Fe9GaMn2 in Immm, No. 71; ML-DFT-r2SCAN; ρ × λ (best axis) 12.6 ×10⁻¹⁶ Ω m²
SbTiV in Fmmm, No. 69; ML-DFT-r2SCAN; ρ × λ (best axis) 21.5 ×10⁻¹⁶ Ω m²
AlCeCo in Pnma, No. 62; ML-DFT-r2SCAN; ρ × λ (best axis) 21.8 ×10⁻¹⁶ Ω m²
Ca2Ni3Ga9 in Cmcm; ML-DFT-r2SCAN; ρ × λ (best axis) 22.5 ×10⁻¹⁶ Ω m²
AsCoOV in P4/nmm, No. 129; ML-DFT-r2SCAN; ρ × λ (best axis) 14.3 ×10⁻¹⁶ Ω m²
Co2In2La in I4/mmm, No. 139; ML-DFT-r2SCAN; ρ × λ (best axis) 22.4 ×10⁻¹⁶ Ω m²
Re2OsIr in Pmm2; ML-DFT-r2SCAN; ρ × λ (best axis) 7.4 ×10⁻¹⁶ Ω m²
Bi4Ga8La in I4/mmm, No. 139; ML-DFT-r2SCAN; ρ × λ (best axis) 14.1 ×10⁻¹⁶ Ω m²
PtAuGe6 in R-3; ML-r2SCAN+rVV10; ρ × λ (best axis) 16.5 ×10⁻¹⁶ Ω m²
LiMg9Sr6 in I4/mmm, No. 139; ML-DFT-r2SCAN; ρ × λ (best axis) 17.8 ×10⁻¹⁶ Ω m²
C2GePb4S in P-6m2, No. 187; ML-DFT-r2SCAN; ρ × λ (best axis) 27.9 ×10⁻¹⁶ Ω m²
AlGaMgSi in Pmmm, No. 47; ML-DFT-r2SCAN; ρ × λ (best axis) 7.2 ×10⁻¹⁶ Ω m²
AlCaCuLaZn3 in P-6m2, No. 187; ML-DFT-r2SCAN; ρ × λ (best axis) 13.3 ×10⁻¹⁶ Ω m²
CuIr2Rh9 in C2/m, No. 12; ML-DFT-r2SCAN; ρ × λ (best axis) 7.1 ×10⁻¹⁶ Ω m²
AlHf4Pd in P4/mmm, No. 123; ML-DFT-r2SCAN; ρ × λ (best axis) 13.1 ×10⁻¹⁶ Ω m²
EuMgGe in Pnma; ML-DFT-r2SCAN; ρ × λ (best axis) 61.0 ×10⁻¹⁶ Ω m²
Mn8SiZr3 in Cm, No. 8; ML-DFT-r2SCAN; ρ × λ (best axis) 28.7 ×10⁻¹⁶ Ω m²
In3MgPd in P2_1/m, No. 11; ML-DFT-r2SCAN; ρ × λ (best axis) 12.1 ×10⁻¹⁶ Ω m²
GaLaPdRhSn in P4/nmm, No. 129; ML-DFT-r2SCAN; ρ × λ (best axis) 12.2 ×10⁻¹⁶ Ω m²
Ag9ZnAl2 in P4/mmm; ML-DFT-r2SCAN; ρ × λ (best axis) 9.6 ×10⁻¹⁶ Ω m²
NiPdSb6 in C2/m, No. 12; ML-DFT-r2SCAN; ρ × λ (best axis) 17.4 ×10⁻¹⁶ Ω m²
RhSn3Zn4 in P4/mmm, No. 123; ML-DFT-r2SCAN; ρ × λ (best axis) 10.5 ×10⁻¹⁶ Ω m²
AuPt2V in Ama2, No. 40; ML-DFT-r2SCAN; ρ × λ (best axis) 14.2 ×10⁻¹⁶ Ω m²
HfRh2Pt8 in C2/m; ML-DFT-r2SCAN; ρ × λ (best axis) 10.1 ×10⁻¹⁶ Ω m²
BaP4Rh2 in I4/mmm, No. 139; ML-DFT-r2SCAN; ρ × λ (best axis) 14.5 ×10⁻¹⁶ Ω m²
As3Se4Y8 in C2/m, No. 12; ML-r2SCAN+rVV10; ρ × λ (best axis) 25.4 ×10⁻¹⁶ Ω m²
Ba8Nb2Sb in Immm, No. 71; ML-DFT-r2SCAN; ρ × λ (best axis) 42.4 ×10⁻¹⁶ Ω m²
Ba4InPd3 in Pmm2, No. 25; ML-DFT-r2SCAN; ρ × λ (best axis) 23.9 ×10⁻¹⁶ Ω m²
Cu2RhZn3Zr3 in P-62m, No. 189; ML-DFT-r2SCAN; ρ × λ (best axis) 9.7 ×10⁻¹⁶ Ω m²
Ba2Pd3RhSb4 in P-4m2, No. 115; ML-DFT-r2SCAN; ρ × λ (best axis) 12.1 ×10⁻¹⁶ Ω m²
AlRuTi2 in P4/mmm, No. 123; ML-DFT-r2SCAN; ρ × λ (best axis) 13.1 ×10⁻¹⁶ Ω m²
Mg4Rh5Hg2 in P4/mmm; ML-DFT-r2SCAN; ρ × λ (best axis) 10.2 ×10⁻¹⁶ Ω m²